# Approximate values from a learned model (not calculations)

crystal, functional, remark, elastic modulus [GPa]
amorphous Al0.92Y0.08O1.5, ML-r2SCAN+rVV10, a learned potential made the glass, 153
amorphous Ti60Al27Nb13 oxide, ML-r2SCAN+rVV10, a learned potential made the glass, 126
amorphous Sn0.42Nb0.33In0.25O2.04, ML-r2SCAN+rVV10, a learned potential made the glass, 106
"amorphous C-Si-H (10 at.% Si and 5 at.% H, balance C, 2.476 g/cc)", ML-r2SCAN+rVV10, a learned potential made the glass, 281
amorphous Sn0.44Ge0.21S0.35, ML-r2SCAN+rVV10, a learned potential made the glass, 39.7
amorphous La0.55Hf0.36Al0.09O1.68, ML-r2SCAN+rVV10, a learned potential made the glass, 99
amorphous Ge0.06Sb0.26Te0.68, ML-r2SCAN+rVV10, a learned potential made the glass, 21.0
amorphous Ge0.25As0.17Te0.58, ML-r2SCAN+rVV10, a learned potential made the glass, 21.5
amorphous Sr57Se24Te19, ML-r2SCAN+rVV10, a learned potential made the glass, 32.0
amorphous Sb0.25B0.16Te0.13Se0.46, ML-r2SCAN+rVV10, a learned potential made the glass, 19.3
amorphous Nb0.64Mg0.36O1.96, ML-r2SCAN+rVV10, a learned potential made the glass, 88
"amorphous Si–C–N (61 at.% Si, 32 at.% C and 7 at.% N, 2.280 g/cc)", ML-r2SCAN+rVV10, a learned potential made the glass, 142
Ni0.66Mg0.24Hf0.1 glass, ML-r²SCAN, a learned potential made the glass; the modulus is about 15% above a fully relaxed glass's, 97
amorphous Hf0.57Sr0.22La0.21O1.675, ML-r2SCAN+rVV10, a learned potential made the glass, 100
amorphous Ge0.22Sb0.28Te0.24Se0.26, ML-r2SCAN+rVV10, a learned potential made the glass, 23.9
amorphous Ge0.73Mg0.27O1.73, ML-r2SCAN+rVV10, a learned potential made the glass, 74
amorphous La0.65Ga0.35O1.5, ML-r2SCAN+rVV10, a learned potential made the glass, 81
amorphous As40Ge21Se39, ML-r2SCAN+rVV10, a learned potential made the glass, 22.5
amorphous Ge0.58Te0.29Se0.13, ML-r2SCAN+rVV10, a learned potential made the glass, 37.1
"amorphous SiSrTiOxNy (Si:Sr:Ti = 86:10:4, O:N = 23:77)", ML-r2SCAN+rVV10, a learned potential made the glass, 177
"amorphous Si–N (91 at.% Si and 9 at.% N, 2.592 g/cc)", ML-r2SCAN+rVV10, a learned potential made the glass, 135
amorphous Sn0.19Ge0.4Se0.41, ML-r2SCAN+rVV10, a learned potential made the glass, 36.1
Co0.41Fe0.34Ta0.04B0.21 glass, ML-r²SCAN, a learned potential made the glass; the modulus is about 15% above a fully relaxed glass's, 184
amorphous Sn0.42In0.3Ti0.15Al0.13O1.785, ML-r2SCAN+rVV10, a learned potential made the glass, 124
amorphous As0.22Sb0.19Se0.59, ML-r2SCAN+rVV10, a learned potential made the glass, 16.9
Fe0.72Pb0.12B0.16 glass, ML-r²SCAN, a learned potential made the glass; the modulus is about 15% above a fully relaxed glass's, 108
amorphous Zn0.44Zr0.3Hf0.26O1.56, ML-r2SCAN+rVV10, a learned potential made the glass, 121
amorphous Se76Sr14Al10 oxynitride with 14% N, ML-r2SCAN+rVV10, a learned potential made the glass, 41.4
amorphous Sn0.66Ga0.23In0.11O1.83, ML-r2SCAN+rVV10, a learned potential made the glass, 128
amorphous Hf0.46Al0.42Sn0.12O1.79, ML-r2SCAN+rVV10, a learned potential made the glass, 152
amorphous Zr0.58Te0.24Ge0.18O2, ML-r2SCAN+rVV10, a learned potential made the glass, 88
amorphous Al0.36Zr0.26Ge0.24Si0.14O1.82, ML-r2SCAN+rVV10, a learned potential made the glass, 107